# ML estimates for possibly hypothetical materials (not simulated directly)

At the ML-r2SCAN with HSE06 band edges level, C substituting for O (CO) in K2TiO3 (space group Cmcm) (remark: further charges may be stable) shows a (0/-) defect level above the top of the valence band of 3.14 eV.

At the ML-HSE06 level, a vacant Pb site (VPb) in PbSnS2 (space group R3m) (remark: further charges may be stable) shows a (0/-) defect level above the top of the valence band of 0.02 eV.